Machine-learning estimates, not calculations

crystal	functional	remark	work of separation W_sep [J/m²]
cubic CsPbBr₃(100) with a RbErO₂(0001) overlayer	surrogate r2SCAN+rVV10	-	0.29
TaC(100) with a ScS(100) overlayer	surrogate r2SCAN+rVV10	-	1.26
KCl(100) with a LiBr(100) overlayer	surrogate r2SCAN+rVV10	-	0.2
NiMnSb(110) with a TaN(10-10) [P-6m2] overlayer	surrogate r2SCAN+rVV10	-	1.73
Pmmn Cu3Ge(100) on Fm-3m Al(111)	surrogate r2SCAN+rVV10	-	2.16
InGaSb₂(100) [zincblende (110)] with a Nb₃Ge(110) overlayer	surrogate r2SCAN+rVV10	this method failed a lab check: work of separation	3.02
Bi₂OS₂(001) with a LiH(100) overlayer	surrogate r2SCAN+rVV10	-	0.35
I4/mmm TiAl3(001) on Fm-3m Rh(100)	surrogate r2SCAN+rVV10	-	6.41
P63/mmc Hf3Al3C5(0001) on F-43m AlP(110)	surrogate r2SCAN+rVV10	this method failed a lab check: work of separation	2.05
Ag(111) deposited on OsO₂(110) (rutile structure)	surrogate r2SCAN+rVV10	this method has passed no lab check, and failed one on pairs that react	1.44
R-3m KErTe2(11-20) on P-3m1 AgScSe2(10-10)	surrogate r2SCAN+rVV10	-	0.75
HfSi₂(001) with a ZrC(100) overlayer	surrogate r2SCAN+rVV10	-	2.29
CuAl(001) with a Pt(110) overlayer	surrogate r2SCAN+rVV10	-	4.65
Nb₅Si₃(110) with a fcc Co(100) overlayer	surrogate r2SCAN+rVV10	-	4.41
KErTe₂(11-20) with a LaSe(100) overlayer	surrogate r2SCAN+rVV10	this method failed a lab check: work of separation	0.74
RbGeI₃(110) with a FeSe₂(101) overlayer	surrogate r2SCAN+rVV10	-	0.3
ScS(100) with a NbGa₃(101) overlayer	surrogate r2SCAN+rVV10	-	1.39
Pm-3m YPd3(111) on Fm-3m Rb2PtCl6(100)	surrogate r2SCAN+rVV10	this method failed a lab check: work of separation	0.53
LiTa₃O₈(110) with an Ag₂O₃(010) overlayer	surrogate r2SCAN+rVV10	-	0.78
Mo₂N(100) with an YSe(100) overlayer	surrogate r2SCAN+rVV10	-	1.66
LaRhO₃(110) with a Pt(100) overlayer	surrogate r2SCAN+rVV10	this method failed a lab check: work of separation	2.38
F-43m YPtSb(110) on P3121 Se(10-10)	surrogate r2SCAN+rVV10	-	1.24
BaH₂(001) with a Ti₅Si₄(001) overlayer	surrogate r2SCAN+rVV10	this method failed a lab check: work of separation	1.5
TiRe(100) with an AuZn(110) overlayer	surrogate r2SCAN+rVV10	-	3.57
Na(110) on MoN-ended MoN(11−20) (δ-MoN structure)	surrogate r2SCAN+rVV10	this method has passed no lab check, and failed one on pairs that react	1.23
P-3m1 AgScSe2(10-12) on R-3m KNdTe2(0001)	surrogate r2SCAN+rVV10	-	0.38
Fm-3m Pt(111) on Pm-3n Mo3Ge(100)	surrogate r2SCAN+rVV10	-	4.64
Ti(0001) with a TaSi₂(0001) overlayer	surrogate r2SCAN+rVV10	-	4.85
Sb₂TeSe₂(0001) with a NbAs(101) overlayer	surrogate r2SCAN+rVV10	this method failed a lab check: work of separation	0.99
cubic ZnS(110) with a BaF₂(110) overlayer	surrogate r2SCAN+rVV10	-	0.45
C2/m As2Te3(001) on P-6m2 InSe(0001)	surrogate r2SCAN+rVV10	-	0.24
SrNb₄O₆(001) with a PaAs(100) overlayer	surrogate r2SCAN+rVV10	-	2.2